Estimates, from a fitted model

For each compound: ML-estimated static dielectric constant ε(0); ML-estimated hardness [GPa]
SbZrAlO6 | 15.9, 13.5
RbLi6NbO6 | 12.2, 4.38
LiNbCdO4 (P4322) | 14.9, 5.8
Ca1.98Sr0.02SiO4 | 9.3, 6.7
Mo3Br7 | 6.0, 1.08
Ba4GdB3O10 | 11.8, 5.1
CaTiSi2O7 (P-1) | 11.6, 8.7
RbSb2VO8 (Pnna) | 12.9, 6.0
BiHoO3 | 32.1, 5.3
KV3S2O12 | 8.1, 5.2
Sr3Ca2Al2I3F13 | 8.0, 2.57
Ba1.98Sr0.02HoNbCe0.018O6.036 | 39.9, 7.7
SrTi(GeO3)3 | 12.6, 7.6
Tl3SbSe3 | 34.2, 0.58
CeTiSbO6 | 24.2, 7.4
La3YTa10O31 | 46.3, 9.4
Li2Mo2O7 | 9.3, 3.22
Pr7Li5Cs2O14 | 20.9, 5.6
Ba3Ta6Si4S26 | 26.4, 2.97
MnCoO2 (Fm-3m) | 16.7, 5.7
LuBr3 | 6.7, 0.72
Al2RhF9 | 4.81, 6.5
MgTiP2O8 | 8.3, 9.1
LaTiPO6 (Pnma) | 19.2, 6.8
Tm2ScGdO6 | 20.5, 8.6
K2Cd2SnCl10 | 6.7, 0.57
BeAlTiO4(OH) | 10.9, 10.8
LuGa2BrO4 | 11.0, 5.8
Cs4Fe2PO7 | 9.7, 2.97
Ni2TiO4 | 11.2, 9.0
Ti0.04Ir0.96S2 | 16.5, 8.0
Ba1.92Nd0.04Ce0.032La0.008MgGe2O7 | 8.8, 5.5